A fitted model's guesses for known or invented materials.

Within ML-r²SCAN and HSE06, tetragonal CaReF6 (P4/mmm, #123) is found to have an electronic contribution to the dielectric constant of 2.05. Within ML-r2SCAN, tetragonal Sc2WO6 (P4_2/mnm, #136) is found to have an electronic dielectric permittivity ε_el (r2SCAN meta-GGA) of 5.03. Within ML-r2SCAN, orthorhombic Mg2HgTe2Se (Imm2, #44) is found to have an electronic dielectric permittivity ε_el (r2SCAN meta-GGA) of 6.36. orthorhombic Ba4Mn2Hf2O11 (Cmcm, #63) was studied in ML-r2SCAN, where its electronic contribution to the dielectric constant equals 4.78. orthorhombic PbBi2O4 (Pcc2, #27) was studied in ML-r2SCAN, where its electronic dielectric permittivity ε_el (r2SCAN meta-GGA) equals 5.83. orthorhombic calcium silicon nitride (Pna2_1, #33) was studied in ML-r2SCAN, where its electronic dielectric permittivity ε_el (r2SCAN meta-GGA) equals 4.50. rhombohedral CoGeTe3 (R-3, #148) was studied in ML-HSE06, where its electronic contribution to the dielectric constant equals 14.7. hexagonal manganese chloride (P6_3mc, #186) was studied in ML-r2SCAN, where its electronic dielectric permittivity ε_el (r2SCAN meta-GGA) equals 3.28. Within ML-PBEsol+U, orthorhombic aluminum antimonate (Cmcm, #63) is found to have an electronic contribution to the dielectric constant of 3.80. Zr7RuN16 (P1) was studied in ML-r²SCAN+U and HSE06, where its electronic contribution to the dielectric constant equals 9.9. Within ML-r2SCAN, orthorhombic RbNaGeO3 (Pna2_1, #33) is found to have an electronic contribution to the dielectric constant of 2.68. rhombohedral CdInPTe (R3m, #160) was studied in ML-HSE06, where its electronic contribution to the dielectric constant equals 8.8.